The numbers that follow are not calculations or measurements: all are machine-learned estimates of what the specified method would give. Some random noise has been added.

Estimated r²SCAN+rVV10 | an interface holding oxygen at an areal density of 8.1 nm^-2 between CuZn(110) and WSi2(001) (remark: this method has passed no lab check, and failed one on pairs that react) | work of separation (relaxed, with the impurity staying on whichever surface gives the lower energy) | 1.55 J/m^2
In the case of the Pd(001)-on-CdF2(111) interface carrying chlorine impurities at 6.4e14 cm⁻² (remark: not checked against measurements), the interfacial work of separation from estimated r2SCAN meta-GGA is about 0.2 J/m^2.
Entry for the Pb(111)/Al-terminated Ti2AlC(0001) interface with hydrogen at 5.5 atoms per nm² (remark: not checked against measurements): estimated r2SCAN meta-GGA work of adhesion (energy per area to part the interface into relaxed surfaces, leaving the impurity where the energy is lower) = 0.80 J/m^2.
Question: For LaOBr(001) coated with Ag(111), with a sheet density of 3.5e14 magnesium atoms per cm² at the boundary (remark: this method failed a lab check: a work of adhesion's change between two substrates), what is the relaxed work of separation in estimated r²SCAN+rVV10? Answer: 0.39 J/m^2.
